Output of a DFT surrogate for known or invented materials (not calculations):

Calculations on rhombohedral C8H24V6BiN2RbS12 (R-3, #148) with ML-r2SCAN+rVV10 yield a first-order pressure coefficient of the electronic gap of -18 meV/GPa.
Calculations on monoclinic ordered Rb0.5Li0.5PrMo2O8 (C2/c, #15) with ML-DFT (r2SCAN) (remark: 4f levels left out) yield a first-order pressure coefficient of the electronic gap of -28 meV/GPa.
Calculations on tetragonal CaAg2TiS4 (I-42m, #121) with ML-DFT (r2SCAN) yield a first-order pressure coefficient of the electronic gap of -19 meV/GPa.
Calculations on monoclinic BaGa4As2P12 (P2_1/m, #11) with ML-r2SCAN+rVV10 yield a first-order pressure coefficient of the electronic gap of -21 meV/GPa.
With ML-DFT (r2SCAN), we obtain for PdOsF6 (P2) a first-order pressure coefficient of the electronic gap of -5 meV/GPa.
With ML-r2SCAN+rVV10, we obtain for orthorhombic BaAgAlTe3 (Cmcm, #63) a first-order pressure coefficient of the electronic gap of -21 meV/GPa.
With ML-r2SCAN+rVV10, we obtain for triclinic C16H15BrN2S2 (P-1, #2) a first-order pressure coefficient of the electronic gap of -84 meV/GPa.
Calculations on triclinic BaCaTb6CuS12 (P-1, #2) with ML-DFT (r2SCAN) (remark: 4f levels left out) yield a first-order pressure coefficient of the electronic gap of -23 meV/GPa.
With ML-r2SCAN+rVV10, we obtain for monoclinic ordered In0.5Ga0.25Al0.25Te (C2, #5) a first-order pressure coefficient of the electronic gap of -196 meV/GPa.
Calculations on monoclinic BiTeS (P2_1/c, #14) with ML-r2SCAN+rVV10 yield a first-order pressure coefficient of the electronic gap of -117 meV/GPa.
With ML-DFT (r2SCAN), we obtain for tetragonal Ca2CuAs12O33 (I4/mcm, #140) a first-order pressure coefficient of the electronic gap of 20 meV/GPa.
With ML-r2SCAN+U, we obtain for trigonal SrCoAsO6 (P312, #149) a first-order pressure coefficient of the electronic gap of -5 meV/GPa.
With ML-r2SCAN+U, we obtain for Ba2FeV3O11 (P-1) a first-order pressure coefficient of the electronic gap of 2 meV/GPa.
Calculations on rhombohedral K2Na2BeP2 (R-3m, #166) with ML-DFT (r2SCAN) yield a first-order pressure coefficient of the electronic gap of 124 meV/GPa.
Calculations on monoclinic C16H10O4 (P2_1/c, #14) with ML-r2SCAN+rVV10 yield a first-order pressure coefficient of the electronic gap of -106 meV/GPa.
With ML-DFT (r2SCAN), we obtain for monoclinic ScCu3AsW2O12 (P2/m, #10) a first-order pressure coefficient of the electronic gap of -4 meV/GPa.